Estimates from a network trained on simulations for materials that may not exist (not calculations).

Calculations on a (100)-oriented monoclinic BiPTe$_3$ surface (C2/m) (from the bulk band edges) with ML-HSE06 yield a VBM depth below vacuum of 5.1 eV.